Estimates for ideal, clean interfaces

| crystal | theory | remark | result |
|---|---|---|---|
| orthorhombic ScSi (010) on top of cubic ZnS (100) | ML-r²SCAN+rVV10 | this method failed a lab check: work of separation | work of separation (WoS) 1.66 J m⁻² |
| α-CdP2 (110) on top of hexagonal ZnO (10-10) | ML-r²SCAN+rVV10 | - | work of separation (WoS) 0.99 J m⁻² |
| PuBr3-type DyCl3 (010) on top of hexagonal MoS2 (0001) | ML-r²SCAN+rVV10 | - | work of separation (WoS) 0.19 J m⁻² |
| Ta(110) on SrMoO4(001) (scheelite structure) | ML-r²SCAN+rVV10 | this method failed a lab check: a work of adhesion's change between two substrates | interfacial cleavage energy 1.77 J m⁻² |
| Fm-3m Al(111) on P63/mmc Co(10-10) | ML-r²SCAN+rVV10 | - | work of separation (WoS) 3.8 J m⁻² |
| cubic LuS (100) on top of tetragonal TiGa3 (001) | ML-r²SCAN+rVV10 | - | work of separation (WoS) 2.48 J m⁻² |
| orthorhombic PtGe2 (101) on top of tetragonal HgCdTe2 (100) [zincblende (110)] | ML-r²SCAN+rVV10 | this method failed a lab check: work of separation | work of separation (WoS) 0.85 J m⁻² |
| fcc Cu (110) on top of rhombohedral NaScO2 (0001) | ML-r²SCAN+rVV10 | this method failed a lab check: work of separation | work of separation (WoS) 0.59 J m⁻² |
| Al3Sc(111) on CaO(001) (rock salt structure) | ML-r²SCAN+rVV10 | this method failed a lab check: a work of adhesion's change between two substrates | interfacial cleavage energy 0.75 J m⁻² |
| Pt3Sn (111) coating on Y-terminated YB2 (11−21) | ML-r²SCAN+rVV10 | this method has passed no lab check, and failed one on pairs that react | interfacial cleavage energy 3.13 J m⁻² |
| Pnma PdSi(101) on Pnma BaCu2S2(100) | ML-r²SCAN+rVV10 | this method failed a lab check: work of separation | work of separation (WoS) 1.84 J m⁻² |
| I41/amd ThSiO4(100) on P-3m1 HfS2(0001) | ML-r²SCAN+rVV10 | - | work of separation (WoS) 0.41 J m⁻² |